Estimates for ideal, clean interfaces

We ran ML-estimated r²SCAN+rVV10 on Pm-3m VTc(100) on Pm-3m Sc3InN(100) and found that its work of separation is 3.2 J/m².

We ran ML-estimated r²SCAN+rVV10 on Nb(110) on a SnO2(110) (rutile type) substrate (remark: this method failed a lab check: a work of adhesion's change between two substrates) and found that its work of separation is 3 J/m².

We ran ML-estimated r²SCAN+rVV10 on PdGe(101) covered by TaO2(110) and found that its work of separation is 1.3 J/m².

We ran ML-estimated r²SCAN+rVV10 on SnO2(100) covered by Ag(110) (remark: this method failed a lab check: work of separation) and found that its work of separation is 1 J/m².

We ran ML-estimated r²SCAN+rVV10 on I4/mmm TiGa3(112) on Fdd2 Ag2O3(010) (remark: this method failed a lab check: work of separation) and found that its work of separation is 6.6 J/m².

We ran ML-estimated r²SCAN+rVV10 on Bi(0001) on a SiO2(001) (α-cristobalite structure) substrate (remark: this method failed a lab check: a work of adhesion's change between two substrates) and found that its work of separation is 0.6 J/m².

We ran ML-estimated r²SCAN+rVV10 on Pt3Te4(0001) covered by LaPd3(111) and found that its work of separation is 1.5 J/m².

When TiAl3(001) covered by MgPd(100) is calculated with ML-estimated r²SCAN+rVV10, the work of separation is 3.9 J/m².

When P-3m1 Ag2F(10-10) on Fm-3m MgO(100) is calculated with ML-estimated r²SCAN+rVV10 (remark: this method failed a lab check: work of separation), the work of separation is 1.3 J/m².

We ran ML-estimated r²SCAN+rVV10 on KMgF3(110) covered by YbPd(110) (remark: this method failed a lab check: work of separation) and found that its work of separation is 0.9 J/m².

When Pd(001) on a ReB2(10−10) (rhenium diboride type) substrate is calculated with ML-estimated r²SCAN+rVV10 (remark: this method has passed no lab check, and failed one on pairs that react), the work of separation is 4.8 J/m².

When BaSnO3(100) covered by ZrPtGe(001) is calculated with ML-estimated r²SCAN+rVV10 (remark: this method failed a lab check: work of separation), the work of separation is 2.1 J/m².

When La10Si8O3(10-10) covered by Pd(100) is calculated with ML-estimated r²SCAN+rVV10, the work of separation is 3.9 J/m².

We ran ML-estimated r²SCAN+rVV10 on Mo2GaC(0001) covered by HfB2(10-11) and found that its work of separation is 4.9 J/m².

When Ba4Sb2O(101) covered by Mg(10-10) is calculated with ML-estimated r²SCAN+rVV10 (remark: this method failed a lab check: work of separation), the work of separation is 0.8 J/m².

We ran ML-estimated r²SCAN+rVV10 on Ag2BaSnS4(010) covered by PtTe(0001) (remark: this method failed a lab check: work of separation) and found that its work of separation is 0.4 J/m².

We ran ML-estimated r²SCAN+rVV10 on Ce(111) on a BaO-terminated BaSnO3(001) (cubic perovskite type) substrate (remark: this method failed a lab check: a work of adhesion's change between two substrates) and found that its work of separation is 1.5 J/m².

When LiO(0001) covered by NaI(100) is calculated with ML-estimated r²SCAN+rVV10, the work of separation is 0.5 J/m².

We ran ML-estimated r²SCAN+rVV10 on V(110) on a Sc-terminated ScB2(0001) (aluminium diboride type) substrate (remark: this method has passed no lab check, and failed one on pairs that react) and found that its work of separation is 3.6 J/m².

When Hf(10-11) covered by TmTl(100) is calculated with ML-estimated r²SCAN+rVV10, the work of separation is 2.9 J/m².

When Sr2SnS4(010) covered by CsBr(110) is calculated with ML-estimated r²SCAN+rVV10, the work of separation is 0.5 J/m².

When CuAlSe2(101) covered by CoSn2(101) is calculated with ML-estimated r²SCAN+rVV10 (remark: this method failed a lab check: work of separation), the work of separation is 0.7 J/m².

When BaAg5(10-10) covered by Zr3Al3C5(0001) is calculated with ML-estimated r²SCAN+rVV10, the work of separation is 2 J/m².

We ran ML-estimated r²SCAN+rVV10 on Ag2O3(110) covered by Nb(110) (remark: this method failed a lab check: work of separation) and found that its work of separation is 7.5 J/m².